Neural-network predictions for known or invented materials (not calculations)

Cd(10-10) contact to 1L SnS2 by ML-r2SCAN+rVV10 → unrelaxed work of separation 0.5 J/m²